| Formula | Symmetry | System | Functional | Remark | Result |
|---|---|---|---|---|---|
| Rb2LiAlP2 | Ibam | - | ML-r²SCAN | without LO-TO splitting | highest Γ-point phonon frequency 412 cm⁻¹ |
| Sr16CdCa7P16 | P1 | - | ML-HSEsol | - | enthalpy of formation -1.20 eV/atom |
| Al6Ga3Si4As9 | P-1 | - | ML-HSE06 | - | optical dielectric constant 10.1 |
| Ba3Sr9Mg4Al3 | P1 | - | ML-r²SCAN | - | plasma frequency 1.39 eV |
| Ta2TeO8 | C2/m | - | ML-r2SCAN+U, with HSE06's ε∞ | - | low-frequency dielectric constant 18.3 |
| ordered Al0.125Ga0.875N | Cm | - | ML-HSE06 | - | optical dielectric constant 5.04 |
| SrGe2P2 | P4_2mc | P-site Se | ML-HSE06 | further charges may be stable | donor level (+1/0) above E_v 1.16 eV |
| amorphous SiO2/HfO2 with a mixed-oxide dipole layer (50% Ga, 50% Mo) | - | - | ML-r²SCAN | a learned potential made the glass; this method failed a lab check; the HfO2 is largely crystalline | threshold voltage shift -0.018 V |
| C6H3I3N2 | Pca2_1 | - | ML-r2SCAN+rVV10 | - | hole effective mass 3.3 m_e |
| amorphous SiO2/HfO2 with a mixed-oxide dipole layer (75% Yb, 25% V) | - | - | ML-r²SCAN | a learned potential made the glass; this method failed a lab check; the HfO2 is largely crystalline | threshold voltage shift -0.156 V |
| BiGaO3/PbHf0.5Ti0.5O3 on PbZr0.75Sn0.25O3(001) | - | - | an ML model of a dielectric-dependent hybrid + spin-orbit coupling | this method failed a lab check | conduction band discontinuity ΔE_c (positive if higher in the second layer) 0.49 eV |
| amorphous Ge23Al10S67 | - | - | an ML model of a learned potential | - | ρ_mass 2.38 g/cm^3 |
| GdTa3O9 | Pnma | - | ML-PBEsol+U | - | low-frequency dielectric constant 54.0 |
| Sr16InSi2Ag6Pd3Ru | I-4m2 | - | ML-r²SCAN | - | enthalpy of formation -0.31 eV/atom |
| stannous fluoride (SnF2) | P4_2/mnm | - | ML-r²SCAN | without LO-TO splitting | highest Γ-point phonon frequency 382 cm⁻¹ |
| a-Ge30Si19Sb16Te35 (at.%) | - | - | ML-r2SCAN+rVV10 | a learned potential made the glass | mass density ρ_m 5.07 g/cm^3 |
| cubic Pd3Sn(110)/trigonal SrSb2O6(10-12) Schottky contact | - | - | ML-r2SCAN+rVV10 with HSE06 band edges | this method failed a lab check | n-type Schottky barrier 1.24 eV |
| C17H16ClNO2 | P-1 | - | ML-r2SCAN+rVV10 | - | hole effective mass 10.1 m_e |
| ordered Sr0.8Ba0.2O | P-31c | interchange of one Ba atom and one Sr atom, charge: 0 | ML-r²SCAN | - | site-exchange energy for two neighboring atoms 0.07 eV |
| La3Y2S5F5 | P-4b2 | absolute temperature 300 K | ML-r²SCAN | - | lattice contribution to thermal conductivity in the isotopically pure limit 3.05 W/m·K |
| Al4IrF15 | R-3c | - | ML-r²SCAN | - | shear modulus of elasticity 60 GPa |
| interface between Mo and 4H-SiC(0001) | - | - | ML-r²SCAN | - | interfacial energy per unit area (γ_int) 1.86 J/m2 |
| interface between Ag3Sn and InP(001) | - | - | ML-r2SCAN with HSE06 band edges | this method failed a lab check | n-type Schottky barrier 0.43 eV |
| monolayer InSe on TaSe2 | - | - | ML-r2SCAN+rVV10 | - | unrelaxed work of adhesion 0.24 J/m2 |